A fitted model's guesses for possibly hypothetical materials

When BF3O3SrZn2 (space group P6_3) is calculated with ML-r²SCAN, the effective mass of electrons is 0.50 m_0. We ran ML-r²SCAN on CdZnGe2N4 (space group I-4) and found that its compression modulus is 175 GPa. When Ca3Fe4N6 (space group R3m) is calculated with ML-r2SCAN, quasi-harmonic to first order, the direction-averaged linear expansion coefficient αL(300 K) computed with the r2SCAN functional is 7.6 ppm/K. We ran ML-r2SCAN+rVV10 on ClSe2ThTl (space group P2_1) and found that its effective mass of electrons is 1.76 m_0. When F vacancy migration in Ba3C2F5LaN4 (space group Cm) (ion charge: -1, path: the easiest) is calculated with ML-r2SCAN on a learned potential's paths, the migration barrier is 0.64 eV. When Sr2YZn6 (space group P6/mmm) is calculated with ML-r²SCAN, the ΔEf is -0.28 eV atom⁻¹. We ran an ML model of a dielectric-dependent hybrid + spin-orbit coupling on the interface of lanthanum scandate with barium stannate, coherently strained to (001)-oriented Ba0.5Pb0.5TiO3 (remark: this method failed a lab check) and found that its valence band offset (LaScO3 relative to BaSnO3) is 0.71 eV. When Fe2NbO8Rb2Y (space group P-1) is calculated with ML-r2SCAN+U, the modulus of elasticity in shear is 27.9 GPa.